P4/nmm PbClF(001) on P63mc AlN(10-10)
functional: ML-r²SCAN+rVV10 with HSE06 band edges
valence offset (film less substrate): -0.91 eV

germanium(100)/K3OI(100) stack
functional: ML-r²SCAN+rVV10 with HSE06 band edges
valence offset (film less substrate): 2.09 eV